Predictions of a model fitted to DFT for known or invented materials:

Crystal & Theory & Remark & Work of separation [J/m²] \\
\hline
double-layer GaPbTe$_3$ & ML-r2SCAN+rVV10 & this method failed a lab check & 0.320 \\
double-layer NbReTe$_4$ & ML-r2SCAN+rVV10 & this method failed a lab check & 0.347 \\
bilayer NbGeTe & ML-r2SCAN+rVV10 & this method failed a lab check & 0.412 \\
double-layer PbSb$_2$S$_4$ & ML-r2SCAN+rVV10 & this method failed a lab check & 0.290 \\
double-layer Nb$_3$TeBr$_7$ & ML-r2SCAN+rVV10 & this method failed a lab check & 0.247 \\
double-layer TiGeSe$_3$ & ML-r2SCAN+rVV10 & this method failed a lab check & 0.314 \\
double-layer Cu$_3$Se$_2$O$_6$I$_2$ & ML-r2SCAN+rVV10 & this method failed a lab check & 0.258 \\
double-layer NiS & ML-r2SCAN+rVV10 & this method failed a lab check & 0.454 \\
double-layer VF$_4$ & ML-r2SCAN+rVV10 & this method failed a lab check & 0.268 \\
double-layer VReSe$_4$ & ML-r2SCAN+rVV10 & this method failed a lab check & 0.350 \\
double-layer Bi$_2$Se$_2$O & ML-r2SCAN+rVV10 & this method failed a lab check & 0.317 \\
double-layer Pd$_3$Si$_2$Nb$_2$ & ML-r2SCAN+rVV10 & this method failed a lab check & 0.417 \\
double-layer VNi$_2$Se$_3$ & ML-r2SCAN+rVV10 & this method failed a lab check & 0.355 \\
double-layer Ni(OH)$_2$ & ML-r2SCAN+rVV10 & this method failed a lab check & 0.643 \\
double-layer Mn$_2$NiSe$_4$ & ML-r2SCAN+rVV10 & this method failed a lab check & 0.471 \\
bilayer MoAg2S4 & ML-r2SCAN+rVV10 & this method failed a lab check & 0.247 \\
bilayer SnSe & ML-r2SCAN+rVV10 & this method failed a lab check & 0.494 \\
double-layer ZnAsSe$_3$ & ML-r2SCAN+rVV10 & this method failed a lab check & 0.275 \\
double-layer MgAsSe$_3$ & ML-r2SCAN+rVV10 & this method failed a lab check & 0.242 \\
double-layer InOBr & ML-r2SCAN+rVV10 & this method failed a lab check & 0.214 \\
double-layer TiNbSe$_4$ & ML-r2SCAN+rVV10 & this method failed a lab check & 0.356 \\
bilayer PdI2O6 & ML-r2SCAN+rVV10 & this method failed a lab check & 0.803 \\
double-layer Ni$_2$AsTe$_2$ & ML-r2SCAN+rVV10 & this method failed a lab check & 0.379 \\
double-layer ThNCl & ML-r2SCAN+rVV10 & this method failed a lab check & 0.422 \\